In0.875Ga0.125As0.25P0.75/In0.875Ga0.125As0.6875P0.3125 on GaAs(001) by ML-HSE06+SOC (remark: this method failed a lab check) => valence-band edge of In₀.₈₇₅Ga₀.₁₂₅As₀.₂₅P₀.₇₅ above that of In₀.₈₇₅Ga₀.₁₂₅As₀.₆₈₇₅P₀.₃₁₂₅ -0.28 eV
Cu3 Ru1 Si12 Sr1 Y3 in Cm by ML-DFT-r2SCAN => E_form -0.44 eV per atom
Bi1 K1 S2(311) in F222 by ML-r2SCAN+rVV10 => γ_surf 0.37 J/m2
Fe1 La4 O18 Si5 in Pm by ML-r2SCAN and HSE06 => total (electronic + ionic) dielectric constant 10.6
film of TiAlN₂ (001) [rock salt (100)] on cobalt distannide (101) by ML-r2SCAN+rVV10 (remark: this method failed a lab check) => work per unit area to separate the interface into two free surfaces 1.64 J/m2
C₁₅H₁₄O₃ in I4̄2m by ML-r2SCAN+rVV10 => electron effective mass 6.7 m_e
film of chromium dioxide (110) on indium arsenide (110) by ML-r2SCAN+rVV10 (remark: this method failed a lab check) => work per unit area to separate the interface into two free surfaces 1.21 J/m2
Ge1 Sr2 in Pnma, V_Ge, at the allowed chemical potentials that minimize its formation energy by ML-r2SCAN with HSE06 band edges (remark: further charges may be stable) => formation energy with the Fermi level at midgap 0.27 eV